rubidium magnesium palladium oxide Rb2MgPd2O6 in C2/m, no. 12 by ML-r2SCAN+U → effective mass (holes) 4 mₑ
Ca2CdTa2O8·2H2O in P-1, no. 2 by ML-r2SCAN+U → effective mass (holes) 5 mₑ
Er2I2O5Ra3 in P21/c, no. 14 by ML-r2SCAN → effective mass (holes) 2.5 mₑ
hafnium nitride chloride in P21/c, no. 14 by ML-r2SCAN → effective mass (holes) 1.2 mₑ
K2Mg5SnO8 in R-3m by ML-r2SCAN+rVV10 → effective mass (holes) 2.6 mₑ
C7H7CuNO6 in C2/c, no. 15 by ML-r2SCAN+rVV10 → effective mass (holes) 17 mₑ
SrC4O2H4Cl2 in Imma, no. 74 by ML-r2SCAN+rVV10 → effective mass (holes) 2.1 mₑ
palladium titanium tin oxide PdTi3Sn12O32 in Fmmm, no. 69 by ML-r2SCAN → effective mass (holes) 2.1 mₑ
K4Se4Si in P42/nmc, no. 137 by ML-r2SCAN+rVV10 → effective mass (holes) 4 mₑ
Cl4H4LiNZn in Pna21, no. 33 by ML-r2SCAN, averaged at 300 K, over all directions → ⟨m_h*⟩ 6 mₑ
S2O3(PO4)2 in P21/m by ML-r2SCAN → effective mass (holes) 10 mₑ
cesium iron oxide CsFe2O4 in P21/c, no. 14 by ML-r2SCAN → effective mass (holes) 19 mₑ
CsIO6Pd in P312, no. 149 by ML-r2SCAN → effective mass (holes) 9 mₑ
sodium silver chloride NaAgCl4 in P21/c, no. 14 by ML-r2SCAN+rVV10 → effective mass (holes) 3.1 mₑ
PdHf24Ti7O64 in Cm by ML-r2SCAN → effective mass (holes) 5 mₑ
barium copper iridium oxide Ba3CuIrO6 in C2/c, no. 15 by ML-r2SCAN → effective mass (holes) 4 mₑ